Estimates, from a fitted model

Columns: ML-estimated Debye temperature Θ_D [K]; ML-estimated highest phonon frequency [wavenumbers]; ML-estimated volume per atom [Å³]
Ti4Ge2O: 435, 506, 14.2
Sr2CuNi2P2O2 [I4/mmm]: 316, 527, 15.2
Pr0.2Tm0.8 [P63/mmc]: 177, 136, 31
ordered P0.8Sb0.2Si4: 507, 535, 19.9
Nb0.26Mo0.74B2: 733, 872, 8.7
BaSrC2O6: 349, 1536, 13.9
Mn2NiSi: 482, 337, 11.7
SrGeRh: 238, 237, 23
Pt2Ge3Mo: 303, 278, 15.8
MnCu2Pb: 174, 168, 15.7
HfNi2Mg: 307, 282, 15.0
Li3Na2Si3B7O19: 679, 1429, 9.7
CeGe2W2C [P4/mmm]: 312, 574, 16.5
Ni6Ge1.26P1.74: 361, 402, 11.5
Na2Pd3Si: 266, 351, 16.9
ZnS0.12Se0.88 [F-43m]: 278, 285, 22